# Learned estimates of DFT results for materials that may not exist (not calculations)

an ML model of a dielectric-dependent hybrid + spin-orbit coupling predicts that AgTaO3/YSc0.5Lu0.5O3 on PrScO3(001) (remark: this method failed a lab check) has a hole barrier from the first layer into the second of 0.40 eV. an ML model of a dielectric-dependent hybrid + spin-orbit coupling predicts that the β-Al1.5In0.25Ga0.25O3/β-AlGaO3 heterojunction, coherently strained to (001)-oriented β-Al0.25Ga1.75O3 (remark: this method failed a lab check) has a hole barrier from the first layer into the second of -0.16 eV. an ML model of a dielectric-dependent hybrid + spin-orbit coupling gives the BiScO3/KNb0.5Sb0.5O3 heterojunction, coherently strained to (001)-oriented KTa0.25Sb0.75O3 (remark: this method failed a lab check) a hole barrier from the first layer into the second of 1.18 eV. an ML model of a dielectric-dependent hybrid + spin-orbit coupling gives the PbTi0.25Ge0.75O3/BaTiO3 heterojunction, coherently strained to (001)-oriented CaHfO3 (remark: this method failed a lab check) a hole barrier from the first layer into the second of 0.65 eV. an ML model of a dielectric-dependent hybrid + spin-orbit coupling predicts that the NaNbO3/La0.5Bi0.5Al0.25Sc0.75O3 heterojunction, coherently strained to (001)-oriented Ba0.5Sr0.5TiO3 (remark: this method failed a lab check) has a hole barrier from the first layer into the second of -0.72 eV. an ML model of a dielectric-dependent hybrid + spin-orbit coupling gives the LaScO3/LaGa0.75Sc0.25O3 heterojunction, coherently strained to (001)-oriented LSAT (remark: this method failed a lab check) a hole barrier from the first layer into the second of 0.17 eV. an ML model of a dielectric-dependent hybrid + spin-orbit coupling predicts that the KNbO3/Ba0.5Pb0.5HfO3 heterojunction, coherently strained to (001)-oriented SrSnO3 (remark: this method failed a lab check) has a hole barrier from the first layer into the second of -0.41 eV. an ML model of a dielectric-dependent hybrid + spin-orbit coupling gives AgNbO3/Ca0.5Pb0.5SnO3 on La0.5Bi0.5Ga0.75Sc0.25O3(001) (remark: this method failed a lab check) a hole barrier from the first layer into the second of -0.04 eV. an ML model of a dielectric-dependent hybrid + spin-orbit coupling gives CaTiO3/Y0.5Bi0.5Al0.25Lu0.75O3 on PbTiO3(001) (remark: this method failed a lab check) a hole barrier from the first layer into the second of -1.14 eV. an ML model of a dielectric-dependent hybrid + spin-orbit coupling predicts that the β-Al1.5In0.25Ga0.25O3/β-Al0.25In0.25Ga1.5O3 heterojunction, coherently strained to (−201)-oriented β-Al1.25In0.25Ga0.5O3 (remark: this method failed a lab check) has a hole barrier from the first layer into the second of -0.33 eV. an ML model of a dielectric-dependent hybrid + spin-orbit coupling predicts that the SrSnO3/Ba0.5Sr0.5Zr0.75Sn0.25O3 heterojunction, coherently strained to (001)-oriented SrTiO3 (remark: this method failed a lab check) has a hole barrier from the first layer into the second of -0.22 eV. an ML model of a dielectric-dependent hybrid + spin-orbit coupling gives β-AlGaO3/β-Al1.5In0.25Ga0.25O3 on β-Al1.5Ga0.5O3(001) (remark: this method failed a lab check) a hole barrier from the first layer into the second of 0.09 eV.